orthorhombic B<sub>2</sub>MoV (space group Pmn2<sub>1</sub>) by ML-r²SCAN → √⟨v_F²⟩ 4.4 ×10⁵ m/s
monoclinic IrMg<sub>2</sub>Sn<sub>2</sub> (space group C2/m) by ML-r²SCAN → √⟨v_F²⟩ 6.7 ×10⁵ m/s
hexagonal Cu<sub>2</sub>Pd<sub>3</sub>Y (space group P6/mmm) by ML-r²SCAN → √⟨v_F²⟩ 5.8 ×10⁵ m/s
rhombohedral AuCoInSr (space group R3m) by ML-r²SCAN → √⟨v_F²⟩ 5.7 ×10⁵ m/s
orthorhombic Ag<sub>3</sub>Sc<sub>13</sub> (space group Amm2) by ML-r²SCAN → √⟨v_F²⟩ 1.5 ×10⁵ m/s
Sc3Sr4Sn4 (space group P4/mmm) by ML-r²SCAN → √⟨v_F²⟩ 2.3 ×10⁵ m/s
tetragonal Ag<sub>12</sub>NiSn<sub>3</sub> (space group P4/mmm) by ML-r²SCAN → √⟨v_F²⟩ 9 ×10⁵ m/s
LaHfRh3C10 (space group C2) by ML-r²SCAN+rVV10 → √⟨v_F²⟩ 3.8 ×10⁵ m/s
orthorhombic Ba<sub>3</sub>Ge<sub>2</sub>Ru<sub>3</sub> (space group Pbcn) by ML-r²SCAN → √⟨v_F²⟩ 2.0 ×10⁵ m/s
Y2RhNiSi4 (space group Pm) by ML-r²SCAN → √⟨v_F²⟩ 5.7 ×10⁵ m/s
hexagonal AlAu<sub>2</sub>Hf<sub>4</sub>S (space group P-6m2) by ML-r²SCAN → √⟨v_F²⟩ 3.4 ×10⁵ m/s
orthorhombic Mg<sub>5</sub>Rh<sub>3</sub> (space group Cmmm) by ML-r²SCAN → √⟨v_F²⟩ 6.4 ×10⁵ m/s
rhombohedral Ag<sub>2</sub>Ca<sub>4</sub>HfZn (space group R-3m) by ML-r²SCAN → √⟨v_F²⟩ 3.5 ×10⁵ m/s
La4Cu4Te3Au12S (space group P-6m2) by ML-r²SCAN → √⟨v_F²⟩ 4.6 ×10⁵ m/s
hexagonal BiPt<sub>15</sub> (space group P-6m2) by ML-r²SCAN → √⟨v_F²⟩ 2.5 ×10⁵ m/s
tetragonal AlMg<sub>2</sub>Pd<sub>3</sub>W<sub>4</sub> (space group P-4m2) by ML-r²SCAN → √⟨v_F²⟩ 4.6 ×10⁵ m/s